Surrogate-model predictions for known or invented materials:

Q: What does ML-r2SCAN+rVV10 give for amorphous Ge0.12As0.36Sb0.11Te0.41 (remark: a learned potential made the glass)?
A: The tensile modulus is 22.9 GPa.

Q: What does ML-r2SCAN+rVV10 give for amorphous Sb43S36Te21 (remark: a learned potential made the glass)?
A: The tensile modulus is 20.4 GPa.

Q: What does ML-r2SCAN give for Fe0.73Sc0.14P0.13 glass (remark: a learned potential made the glass; the modulus is about 15% above a fully relaxed glass's)?
A: The tensile modulus is 122 GPa.

Q: What does ML-r2SCAN+rVV10 give for amorphous Sn49S37Te14 (remark: a learned potential made the glass)?
A: The tensile modulus is 27.6 GPa.

Q: What does ML-r2SCAN+rVV10 give for amorphous Ti0.46P0.28Si0.26O2.14 (remark: a learned potential made the glass)?
A: The tensile modulus is 70 GPa.

Q: What does ML-r2SCAN+rVV10 give for amorphous Ta0.33Ge0.4As0.15Se0.12 (remark: a learned potential made the glass)?
A: The tensile modulus is 85 GPa.

Task: estimate the ML-r2SCAN result for Mo0.84Cu0.16 glass (remark: a learned potential made the glass; the modulus is about 15% above a fully relaxed glass's).
Answer: tensile modulus 160 GPa

Task: estimate the ML-r2SCAN+rVV10 result for amorphous Al46Ni25Ca22Si7 oxynitride with 40% N (remark: a learned potential made the glass).
Answer: tensile modulus 125 GPa

Q: What does ML-r2SCAN give for amorphous W0.29B0.34N0.37 (remark: a learned potential made the glass; the modulus is about 15% above a fully relaxed glass's)?
A: The tensile modulus is 203 GPa.

Q: What does ML-r2SCAN give for Zr0.53Ni0.4P0.07 glass (remark: a learned potential made the glass; the modulus is about 15% above a fully relaxed glass's)?
A: The tensile modulus is 93 GPa.

Task: estimate the ML-r2SCAN+rVV10 result for amorphous Ga0.06Ge0.46As0.31Se0.17 (remark: a learned potential made the glass).
Answer: tensile modulus 51.0 GPa

Q: What does ML-r2SCAN+rVV10 give for amorphous Te0.21S0.79 (remark: a learned potential made the glass)?
A: The tensile modulus is 12.3 GPa.